Formula, Symmetry, Method, Remark, Result
B2Fe5W4, No. 59, ML-DFT-r2SCAN, -, predicted energy band gap 0.0 eV
"BaZrO3/PbSnO3, pseudomorphic on KNbO3(001)", -, an ML model of a dielectric-dependent hybrid with spin–orbit coupling, this method failed a lab check, ΔEv (BaZrO3 relative to PbSnO3) -0.8 eV